RbH2Cl3 (C2/c), temperature: 300 / ML-r2SCAN / r2SCAN-BTE orientationally averaged lattice thermal conductivity at 300 K in the isotopically pure limit 0.60 W/m·K
MnZnF6 (P-31c), 300 K / ML-r2SCAN+U / κ_lat without phonon-isotope scattering 4.8 W/m·K
MoVMgEuO8 (P-1), 300 K / ML-r2SCAN / κ_lat without phonon-isotope scattering 2.02 W/m·K
Ga2Si4O11 (P-1) / ML-r2SCAN+rVV10 / r2SCAN-BTE orientationally averaged lattice thermal conductivity at 300 K in the isotopically pure limit 6.3 W/m·K
VLiO3 (C2/c) / ML-r2SCAN / r2SCAN-BTE orientationally averaged lattice thermal conductivity at 300 K in the isotopically pure limit 1.81 W/m·K
Sn4Ag6Ba3Se12S2 (I-4) / ML-r2SCAN / r2SCAN-BTE orientationally averaged lattice thermal conductivity at 300 K in the isotopically pure limit 0.323 W/m·K
Ta3GaN6 (P21/m), temperature: 300 / ML-r2SCAN / r2SCAN-BTE orientationally averaged lattice thermal conductivity at 300 K in the isotopically pure limit 3.15 W/m·K
Ca4HoO10B3 (Cm), 300 K / ML-r2SCAN / κ_lat without phonon-isotope scattering 1.53 W/m·K
Na2ZnSiTe3S (Cm), at 300 K / ML-r2SCAN / κ_lat without phonon-isotope scattering 0.69 W/m·K
Mo2Ba3O9 (R-3c), 300 K / ML-r2SCAN / κ_lat without phonon-isotope scattering 1.22 W/m·K
NbScN2 (R3m) / ML-r2SCAN / r2SCAN-BTE orientationally averaged lattice thermal conductivity at 300 K in the isotopically pure limit 73 W/m·K
PdCaTlF6 (P4/nmm), 300 K / ML-r2SCAN / κ_lat without phonon-isotope scattering 1.01 W/m·K
Ba3Lu2GeO7 (P-3), at 300 K / ML-r2SCAN / κ_lat without phonon-isotope scattering 1.52 W/m·K
In4CdMgSe4S4 (F-43m) / ML-r2SCAN+rVV10 / r2SCAN-BTE orientationally averaged lattice thermal conductivity at 300 K in the isotopically pure limit 3.7 W/m·K
Be2Mg2K2Si3O11 (P1), 300 K / ML-r2SCAN / κ_lat without phonon-isotope scattering 2.94 W/m·K
AlAuW2Te4 (I-42m), temperature: 300 / ML-r2SCAN+rVV10 / r2SCAN-BTE orientationally averaged lattice thermal conductivity at 300 K in the isotopically pure limit 3.6 W/m·K
Ba6Bi3Sb (R-3) / ML-r2SCAN / r2SCAN-BTE orientationally averaged lattice thermal conductivity at 300 K in the isotopically pure limit 0.67 W/m·K
BiCuTaO6 (P42nm), at 300 K / ML-r2SCAN+U / κ_lat without phonon-isotope scattering 5.4 W/m·K
KFeSe2O6 (P-3m1), 300 K / ML-r2SCAN+U / κ_lat without phonon-isotope scattering 2.32 W/m·K
Ba4As2S3O4 (R-3), 300 K / ML-r2SCAN+rVV10 / κ_lat without phonon-isotope scattering 1.17 W/m·K
Mg5Se4S (I-4m2), 300 K / ML-r2SCAN+rVV10 / κ_lat without phonon-isotope scattering 16.7 W/m·K
GaLaSr2Ba2K2O8 (P-1), temperature: 300 / ML-r2SCAN / r2SCAN-BTE orientationally averaged lattice thermal conductivity at 300 K in the isotopically pure limit 1.55 W/m·K
HgCd4Be8Te13 (P-4m2), temperature: 300 / ML-r2SCAN+rVV10 / r2SCAN-BTE orientationally averaged lattice thermal conductivity at 300 K in the isotopically pure limit 4.3 W/m·K
MoSc10Y4O24 (Pmna), temperature: 300 / ML-r2SCAN / r2SCAN-BTE orientationally averaged lattice thermal conductivity at 300 K in the isotopically pure limit 3.18 W/m·K
Zn2MgS3 (Cc), 300 K / ML-r2SCAN+rVV10 / κ_lat without phonon-isotope scattering 15.4 W/m·K
Sc4YN5 (C2/m), 300 K / ML-r2SCAN / κ_lat without phonon-isotope scattering 12.7 W/m·K
CsErZnTe3 (Cmcm), at 300 K / ML-r2SCAN+rVV10 / κ_lat without phonon-isotope scattering 1.19 W/m·K
Co3B7O13Br (R3c), 300 K / ML-r2SCAN+U / κ_lat without phonon-isotope scattering 8.4 W/m·K
ZnCa2As2 (Cc) / ML-r2SCAN+rVV10 / r2SCAN-BTE orientationally averaged lattice thermal conductivity at 300 K in the isotopically pure limit 1.92 W/m·K
Ce3Si2Ag2Sb3S14 (Pmma), 300 K / ML-r2SCAN+rVV10 / κ_lat without phonon-isotope scattering 0.74 W/m·K
Cd2Mn3MgSrBa2S9 (Iba2), 300 K / ML-r2SCAN+rVV10 / κ_lat without phonon-isotope scattering 1.12 W/m·K
YLiP4O12 (C2), temperature: 300 / ML-r2SCAN / r2SCAN-BTE orientationally averaged lattice thermal conductivity at 300 K in the isotopically pure limit 2.63 W/m·K